Machine-learning estimates for materials that may not exist:

Q: What does ML-DFT (r2SCAN) give for a-SiO₂/a-HfO₂ (oxide layer: 75% La + 25% Mo) (remark: a learned potential made the glass; this method failed a lab check; the HfO2 is largely crystalline)?
A: The V_t shift is -0.52 V.

Task: estimate the ML-DFT (r2SCAN) result for a-SiO₂/a-HfO₂ (oxide layer: 75% Zr + 25% Mg) (remark: a learned potential made the glass; this method failed a lab check; the HfO2 is largely crystalline).
Answer: V_t shift -0.14 V

Task: estimate the ML-DFT (r2SCAN) result for a-SiO₂/a-HfO₂ (oxide layer: 75% Ca + 25% Pr) (remark: a learned potential made the glass; this method failed a lab check; the HfO2 is largely crystalline).
Answer: V_t shift -0.82 V

Q: What does ML-DFT (r2SCAN) give for a-SiO₂/a-HfO₂ (oxide layer: 50% Mg + 50% Y) (remark: a learned potential made the glass; this method failed a lab check; the HfO2 is largely crystalline)?
A: The V_t shift is -0.37 V.

Q: What does ML-DFT (r2SCAN) give for a-SiO₂/a-HfO₂ (oxide layer: 75% In + 25% Ta) (remark: a learned potential made the glass; this method failed a lab check; the HfO2 is largely crystalline)?
A: The V_t shift is -0.12 V.

Task: estimate the ML-DFT (r2SCAN) result for a-SiO₂/a-HfO₂ (oxide layer: 50% Ca + 50% La) (remark: a learned potential made the glass; this method failed a lab check; the HfO2 is largely crystalline).
Answer: V_t shift -0.79 V

Task: estimate the ML-DFT (r2SCAN) result for amorphous SiO2/HfO2 with an oxide layer of 50% Lu and 50% Sc (remark: a learned potential made the glass; this method failed a lab check; the HfO2 is largely crystalline).
Answer: V_t shift -0.19 V

Q: What does ML-DFT (r2SCAN) give for amorphous SiO2/HfO2 with an oxide layer of 50% Rb and 50% Mg (remark: a learned potential made the glass; this method failed a lab check; the HfO2 is largely crystalline)?
A: The V_t shift is -1.32 V.

Q: What does ML-DFT (r2SCAN) give for the a-SiO₂/a-HfO₂ interface with VO_x interlayer (V dose 10.9×10¹⁴ cm⁻²) (remark: a learned potential made the glass; this method failed a lab check; the HfO2 is largely crystalline)?
A: The V_t shift is -0.23 V.

Task: estimate the ML-DFT (r2SCAN) result for a-SiO₂/a-HfO₂ (oxide layer: 75% Tl + 25% Pm) (remark: a learned potential made the glass; this method failed a lab check; the HfO2 is largely crystalline).
Answer: V_t shift -1.04 V

Q: What does ML-DFT (r2SCAN) give for a-SiO₂/(In,Sn)O_x/a-HfO₂ (interlayer with In:Sn = 50:50 and 3.6×10¹⁴ cations cm⁻²) (remark: a learned potential made the glass; this method failed a lab check; the HfO2 is largely crystalline)?
A: The V_t shift is -0.08 V.

Q: What does ML-DFT (r2SCAN) give for a-SiO₂/a-HfO₂ (oxide layer: 50% Ga + 50% Sr) (remark: a learned potential made the glass; this method failed a lab check; the HfO2 is largely crystalline)?
A: The V_t shift is -0.62 V.

Q: What does ML-DFT (r2SCAN) give for amorphous SiO2/HfO2 with an oxide layer of 75% Nd and 25% Al (remark: a learned potential made the glass; this method failed a lab check; the HfO2 is largely crystalline)?
A: The V_t shift is -0.46 V.

Q: What does ML-DFT (r2SCAN) give for amorphous SiO2/HfO2 with an oxide layer of 75% Eu and 25% Gd (remark: a learned potential made the glass; this method failed a lab check; the HfO2 is largely crystalline)?
A: The V_t shift is -0.42 V.

Q: What does ML-DFT (r2SCAN) give for a-SiO₂/a-HfO₂ (oxide layer: 75% Sm + 25% Ti) (remark: a learned potential made the glass; this method failed a lab check; the HfO2 is largely crystalline)?
A: The V_t shift is -0.36 V.

Q: What does ML-DFT (r2SCAN) give for a-SiO₂/a-HfO₂ (oxide layer: 75% Ce + 25% Nb) (remark: a learned potential made the glass; this method failed a lab check; the HfO2 is largely crystalline)?
A: The V_t shift is -0.47 V.

Task: estimate the ML-DFT (r2SCAN) result for a-SiO₂/a-HfO₂ (oxide layer: 75% La + 25% Tb) (remark: a learned potential made the glass; this method failed a lab check; the HfO2 is largely crystalline).
Answer: V_t shift -0.59 V

Task: estimate the ML-DFT (r2SCAN) result for a-SiO₂/a-HfO₂ (oxide layer: 75% Ag + 25% Sr) (remark: a learned potential made the glass; this method failed a lab check; the HfO2 is largely crystalline).
Answer: V_t shift -1.06 V

Task: estimate the ML-DFT (r2SCAN) result for amorphous SiO2/HfO2 with an oxide layer of 75% In and 25% Al (remark: a learned potential made the glass; this method failed a lab check; the HfO2 is largely crystalline).
Answer: V_t shift -0.10 V

Q: What does ML-DFT (r2SCAN) give for a-SiO₂/a-HfO₂ (oxide layer: 50% B + 50% Tl) (remark: a learned potential made the glass; this method failed a lab check; the HfO2 is largely crystalline)?
A: The V_t shift is -0.92 V.

Task: estimate the ML-DFT (r2SCAN) result for a-SiO₂/a-HfO₂ (oxide layer: 75% Sr + 25% Be) (remark: a learned potential made the glass; this method failed a lab check; the HfO2 is largely crystalline).
Answer: V_t shift -0.96 V

Task: estimate the ML-DFT (r2SCAN) result for amorphous SiO2/HfO2 with an oxide layer of 75% Y and 25% Ti (remark: a learned potential made the glass; this method failed a lab check; the HfO2 is largely crystalline).
Answer: V_t shift -0.28 V

Task: estimate the ML-DFT (r2SCAN) result for amorphous SiO2/HfO2 with an oxide layer of 75% Te and 25% Sr (remark: a learned potential made the glass; this method failed a lab check; the HfO2 is largely crystalline).
Answer: V_t shift -0.89 V

Q: What does ML-DFT (r2SCAN) give for a-SiO₂/a-HfO₂ (oxide layer: 50% Ce + 50% Dy) (remark: a learned potential made the glass; this method failed a lab check; the HfO2 is largely crystalline)?
A: The V_t shift is -0.44 V.